These calculated values have been blurred a little, so none is exact.

With the approximate r²SCAN functional, the lowest energy found relative to the nearest-neighbour configuration for defects 3.79 Å apart in charge state 0 for F on O's site next to N on O's site in α-Al2O3 (R-3c) works out to about 0.42 eV.
Density functional theory with approximate r²SCAN puts the lowest energy found relative to the nearest-neighbour configuration for defects 4.51 Å apart in charge state +1 for the V_O–N_O pair in anatase titania (remark: N_O–v_O(+1) is lower with its parts further apart; a level of N_O–v_O may be missing) at about 0.3 eV.
For the V_O–Ca_Zr pair in monoclinic zirconium dioxide (P2₁/c), the lowest energy found relative to the nearest-neighbour configuration for defects 3.75 Å apart in charge state 0 expected from approximate r²SCAN is about 0.6 eV.
Result for As on N's site next to Zn on Ga's site in wurtzite GaN (P63mc) (remark: As_N–Zn_Ga can rearrange into a lower defect), approximate r²SCAN level, lowest energy found relative to the nearest-neighbour configuration for defects 3.73 Å apart in charge state -1: about -0.1 eV.
Q: What is the approximate r²SCAN lowest energy found relative to the nearest-neighbour configuration for defects 4.7 Å apart in charge state -2 for C on As's site next to Mg on Ga's site in zinc-blende GaAs (F-43m)? A: about 0.12 eV.
When the N_O–Hf_Y pair in C-type yttria is treated with approximate r²SCAN, the lowest energy found relative to the nearest-neighbour configuration for defects 4.22 Å apart in charge state 0 is 0.5 eV.
This section concerns the P_Si–N_O pair in hafnium orthosilicate (I4₁/amd), whose lowest energy found relative to the nearest-neighbour configuration for defects 3.99 Å apart in charge state 0 in approximate r²SCAN is about 0.94 eV.
We report the approximate r²SCAN lowest energy found relative to the nearest-neighbour configuration for defects 3.56 Å apart in charge state +1 for Zn on Al's site next to a vacancy of O in α-Al2O3 (R-3c) as 1.07 eV.
Density functional theory with approximate r²SCAN puts the lowest energy found relative to the nearest-neighbour configuration for defects 4.36 Å apart in charge state -1 for Al on Si's site next to C on Si's site in 3C-SiC (F-43m) at 0.0 eV.
With exchange and correlation described by approximate r²SCAN, the lowest energy found relative to the nearest-neighbour configuration for defects 3.61 Å apart in charge state -2 for the V_Sn–V_O pair in tetragonal rutile stannic oxide (remark: v_O–v_Sn can rearrange into a lower defect) is about 2.0 eV.
For the F_O–Al_Hf pair in ordered Hf₀.₅Zr₀.₅O₂ (Pc, ordered alloy phase), the approximate r²SCAN lowest energy found relative to the nearest-neighbour configuration for defects 3.55 Å apart in charge state 0 is 0.13 eV.
With approximate r²SCAN, the lowest energy found relative to the nearest-neighbour configuration for defects 4.8 Å apart in charge state +2 for the Te_As–Si_In pair in CuAu-I ordered In₀.₅Ga₀.₅As (ordered alloy phase) is about 0.0 eV.
At the approximate r²SCAN level, the lowest energy found relative to the nearest-neighbour configuration for defects 3.64 Å apart in charge state 0 for the Si_Al–C_N pair in wurtzite aluminum nitride is about 0.97 eV.
Approximate r²SCAN lowest energy found relative to the nearest-neighbour configuration for defects 3.9 Å apart in charge state +1 for Mg on Sc's site next to a vacancy of O in cubic Sc2O3 (Ia-3): 0.5 eV.
Checked the approximate r²SCAN lowest energy found relative to the nearest-neighbour configuration for defects 5.67 Å apart in charge state -2 for the N_Se–N_Se pair in cubic zinc(II) selenide and got about -0.4 eV.
The lowest energy found relative to the nearest-neighbour configuration for defects 4.01 Å apart in charge state 0 that approximate r²SCAN assigns to the Ga_Ge–As_Ge pair in alpha-germanium is 0.49 eV.
